Surrogate-model predictions for known or invented materials (not calculations).

| formula | symmetry | functional | Pugh ratio (K/G) |
|---|---|---|---|
| AlNaO₁₀Si₄ | P2/c, monoclinic | ML-r2SCAN | 1.44 |
| Co₄Ge₃Sc | I4/mmm, tetragonal | ML-r2SCAN | 2.06 |
| MnO₆SbSr | P312, trigonal | ML-r²SCAN+U | 3.01 |
| In₄YZr₅ | P4/mmm, tetragonal | ML-r2SCAN | 2.09 |
| Au₃Ba₂Ga₄Mg | P-4m2, tetragonal | ML-r2SCAN | 2.52 |
| AlSn₂Sr₂Zn | Imma, orthorhombic | ML-r2SCAN | 1.59 |
| Ba₃H₂₀Mg₅Sr₂ | Fmm2, orthorhombic | ML-r2SCAN | 1.37 |
| Ni₂PdPtSc₄ | R-3m, rhombohedral | ML-r2SCAN | 2.61 |
| Ta3NbSn2C2 | P3m1 | ML-r2SCAN | 2.21 |
| Mg₅NSr₆ | R-3c, rhombohedral | ML-r2SCAN | 1.74 |
| CdS₄Sc₆ | Cmcm, orthorhombic | ML-r2SCAN | 1.93 |
| Zr2Cr2Be | I4/mmm | ML-r2SCAN | 1.82 |
| AlAs₂Ni₇Sb₂ | I4/mmm, tetragonal | ML-r2SCAN | 2.07 |
| Al₄Ge₂Sr₃ | C2/m, monoclinic | ML-r2SCAN | 1.248 |
| B₁₀C₃Gd₅Pt₂ | Pmma, orthorhombic | ML-r2SCAN | 1.53 |
| Ba₂GaLiS₄ | P2₁/m, monoclinic | ML-r²SCAN+rVV10 | 1.87 |
| La₂Pa₃Si₂ | C2/m, monoclinic | ML-r2SCAN | 1.85 |
| Ag₂Pd₁₀Pt₂SrZn | C2/m, monoclinic | ML-r2SCAN | 3.31 |
| AuCdCu₂Pd₅Sm | P4/mmm, tetragonal | ML-r2SCAN | 3.25 |
| Au₂Cu₂Tb | C2/c, monoclinic | ML-r2SCAN | 4.42 |
| In4TeAs3 | P321 | ML-r²SCAN+rVV10 | 2.80 |
| OSn₃ | R-3c, rhombohedral | ML-r2SCAN | 2.26 |
| FNa | Fm-3m, cubic | ML-r2SCAN | 1.52 |
| AsCaRh | Pm, monoclinic | ML-r2SCAN | 2.30 |
| Au₉Sc₄Sn₇Sr₂ | Pmm2, orthorhombic | ML-r2SCAN | 2.47 |
| Ge₂Hf₅Te | I4/mcm, tetragonal | ML-r2SCAN | 1.69 |
| C₄HfNb₃ | Pm-3m, cubic | ML-r2SCAN | 1.40 |
| Ti2ZnSi2 | P63/mmc | ML-r2SCAN | 1.73 |
| Ag₂Ga₃₆InLa₁₂ | Amm2, orthorhombic | ML-r2SCAN | 1.64 |
| chalcopyrite GaLiSe₂ | - | ML-r2SCAN | 2.06 |
| Hf₃Rh₁₃ | Amm2, orthorhombic | ML-r2SCAN | 2.08 |
| EuNi₆O₈ | R-3, rhombohedral | ML-r2SCAN | 2.77 |